# Properties predicted by machine learning for known or invented materials

- O-terminated diamond(001) with a Rh₂Ge overlayer: ML-r2SCAN interface energy per unit area -0.58 J/m2
- MgCu2 on AlGaAs2(001): ML-r2SCAN interface energy per unit area 0.53 J/m2
- 3C-SiC(110) with a NiSi overlayer: ML-r2SCAN interface energy per unit area 2.39 J/m2
- Si(001) with a PtAl₂ overlayer: ML-r2SCAN interface energy per unit area 1.03 J/m2
- MgGa2 on InGaP2(110): ML-r2SCAN interface energy per unit area 0.41 J/m2
- 3C-SiC(001) with a TiPt₈ overlayer: ML-r2SCAN interface energy per unit area 0.35 J/m2
- diamond(110) with a NbIr₃ overlayer: ML-r2SCAN interface energy per unit area 4.62 J/m2
- H-terminated diamond(001) with a Rh₂Ge overlayer: ML-r2SCAN interface energy per unit area 1.60 J/m2
- GaN(101̄0) with a PtSn₂ overlayer: ML-r2SCAN interface energy per unit area 1.54 J/m2
- InAs(110) with a HfGe overlayer: ML-r2SCAN interface energy per unit area 0.63 J/m2
- Ta2Si on diamond(110): ML-r2SCAN interface energy per unit area 4.04 J/m2
- GaAs(001) with an Y₂In overlayer: ML-r2SCAN interface energy per unit area -1.79 J/m2